We used a machine-learned model to estimate what the named method would give for every value below; these are not calculations or measurements. Some random noise has been added.

For Co at an interstitial site paired with one Ni atom in an interstitial position at nearest-neighbour distance in Sc2O3 (Ia-3), the binding energy (separated minus paired, all defects neutral) at the ML-HSE06 level of theory is 0.8 eV.
With exchange and correlation described by ML-HSE06, the defect-pair binding energy for Y occupying one Sc site next to an interstitial Zr atom in Sc2O3 (remark: all defects neutral) is 0.7 eV.
The predicted pair binding energy (energy of the isolated neutral defects minus that of the neutral pair) for Si occupying one N site as a nearest neighbour of Na at an interstitial site in wurtzite AlN, using ML-HSE06, is 3.64 eV.
For Y on the Si sublattice with a substitutional Re atom as its nearest neighbour in silicon (remark: all defects neutral), ML-HSE06 gives the defect-defect binding energy as 2.48 eV.
In ML-r2SCAN+rVV10, the work of separation (relaxed, with the impurity staying on whichever surface gives the lower energy) associated with Be(0001) on fluorite-type NiSi2(110) with 6.1 atoms of Cl per square nanometre where the two meet (remark: this method has passed no lab check, and failed one on pairs that react) is 0.5 J/m².
Estimated defect-defect binding energy for the Na interstitial with an interstitial C atom as its nearest neighbour in BAs (remark: all defects neutral) (ML-HSE06): 1.21 eV.
Result for the Y(0001)/polar orthorhombic hafnia-type HfO2(210) junction incorporating H at 0.40 monolayer coverage (remark: this method failed a lab check: a work of adhesion's change between two substrates), ML-r2SCAN+rVV10 level, relaxed adhesion energy (work per area to split the interface, minimized over which surface keeps the impurity): 2.29 J/m².
Note that the ML-HSE06 neutral binding energy (referenced to the two isolated neutral defects, positive if pairing is favoured) for the nearest-neighbour configuration of substitutional La on the Si site and Al on the Si sublattice in silicon is about 1.72 eV.
[ML-HSE06] The binding energy (cost of moving the two defects far apart, all species neutral) for a pair of adjacent defects in orthorhombic Si2N2O comprising Au substituting for N and a single N vacancy is 2.4 eV.
The short answer is that the ML-HSE06 binding energy for Si3N4 with a single Se atom replacing N sitting right next to the S_N substitutional defect (remark: all defects neutral) is 0.58 eV.
We report the ML-r2SCAN+rVV10 work of separation for an overlayer of Al3Sc(111) on anti-CdI2-type Ta2C(0001) with an amount of N equivalent to 0.75 ML at the buried interface (remark: this method has passed no lab check, and failed one on pairs that react) as 2.8 J/m².
Density functional theory with ML-HSE06 puts the total binding energy (fully separated minus clustered, neutral charge states throughout) for a vacancy with three Si and one Bi on neighbouring lattice sites in Ge at 2.23 eV.
As for the Fe_i defect added to the vacancy-dopant cluster Se4V in silicon (remark: all defects neutral), the incremental interstitial binding energy with ML-HSE06 comes out at 0.9 eV.
The ML-HSE06 result for the binding energy (drop in energy from two distant neutral defects to one neutral pair) of HfSiO4 with substitutional Sb on the Hf site sitting right next to Pd substituting for Si is about 5.7 eV.
The ML-r2SCAN interfacial segregation energy (energy at the preferred interface site, taking the semiconductor interior as zero) for the Cr_i defect at the buried interface of BaSi6-covered Si(001) (remark: an idealized interface) is about -0.87 eV.
Here the segregation energy (best interface site versus semiconductor bulk, negative values favour pile-up) for substitutional Be on the Si site at the interface between Ti2Cu3 and Si(001) (remark: an idealized interface) is given by ML-r2SCAN as -2.6 eV.
